Approximate values from a learned model for real and hypothetical materials:

Hf0.89Lu0.11O1.94 glass by ML-r2SCAN+rVV10 (remark: a learned potential made the glass) → mass density ρ_m 9.50 g/cm^3